Surrogate-model predictions

When migration of the As_{Ti}–V_{Ti} pair in C54 titanium disilicide is calculated with surrogate DFT (r2SCAN), the migration barrier is 3.64 eV.

We ran ML-estimated hybrid DFT (HSE06) on migration of the Se_{O}–V_{O} pair in monoclinic hafnium dioxide (q=-2) and found that its migration barrier is 3.57 eV.

When migration of the palladium interstitial in tetragonal stannous oxide (q=0) is calculated with ML-hybrid DFT (HSE06), the migration barrier is 0.7 eV.

We ran ML-estimated DFT (r2SCAN) on migration of the Al_{N}–V_{N} pair in WC-type tantalum mononitride and found that its migration barrier is 5.03 eV.

We ran ML-DFT (r2SCAN) on migration of the germanium interstitial in fluorite-type calcium difluoride (q=+2) and found that its migration barrier is 1.74 eV.

We ran ML-estimated DFT (r2SCAN) on migration of the cobalt interstitial in ordered zincblende GeSi (q=0) and found that its migration barrier is 0.42 eV.

We ran ML-predicted DFT (r2SCAN) on O migration by the vacancy mechanism in GaP [F-43m] (zinc-blende, on P's site, paired with a vacancy of P, charge 0) and found that its migration barrier is 2.75 eV.

When diffusion of Y-site Mn via Y vacancies in yttrium oxyfluoride (YOF) [#166] (rhombohedral, charge state -3) is calculated with surrogate DFT (r2SCAN), the migration barrier is 2.98 eV.